Estimates for ideal, clean interfaces

Task: estimate the estimated r2SCAN+rVV10 result for Pm-3n Mo3Si(100) on R-3m Cs2O(0001) (remark: this method failed a lab check: work of separation).
Answer: work of separation (WoS) 0.7 J/m²

Q: What does estimated r2SCAN+rVV10 give for I41md TaP(001) on I41md NbP(103)?
A: The work of separation (WoS) is 4.9 J/m².